Surrogate-model predictions

cubic PbSe(111) on hexagonal Si3N4(10-10) by estimated r2SCAN+rVV10 -> work of interfacial separation 1.6 J/m²
tetragonal CoSn2(101) on tetragonal Ba2ZnN2(001) by estimated r2SCAN+rVV10 (remark: this method failed a lab check: work of separation) -> work of interfacial separation 1 J/m²
Pm-3n W(110) on Pnna GeAsSe(001) by estimated r2SCAN+rVV10 (remark: this method failed a lab check: work of separation) -> work of interfacial separation 2.6 J/m²
orthorhombic Ca3SiO(100) on cubic MgSe2(110) by estimated r2SCAN+rVV10 -> work of interfacial separation 2.4 J/m²